# Properties predicted by machine learning for possibly hypothetical materials (not first-principles results)

- Ag3PO4(110) [P-43n]/KYS2(0001) [R-3m]: ML-r2SCAN+rVV10 (remark: this method failed a lab check) work of separation per unit area 1.1 J/m^2
- SrSn0.25Ti0.75O3/BiSc0.5Lu0.5O3 on BaHf0.25Ti0.75O3(001): an ML model of a dielectric-dependent hybrid + spin-orbit coupling (remark: this method failed a lab check) valence band lineup (SrSn0.25Ti0.75O3 measured from BiSc0.5Lu0.5O3) -0.9 eV
- Cs5KH6 in C2/m: ML-HSE06 estimated VBM–CBM gap 3.3 eV
- Al0.8125Ga0.1875As/In0.0625Ga0.9375As heterostructure, coherently strained to (110)-oriented GaAs: ML-HSE06 + spin-orbit coupling (remark: this method failed a lab check) conduction band lineup (In0.0625Ga0.9375As measured from Al0.8125Ga0.1875As) -0.3 eV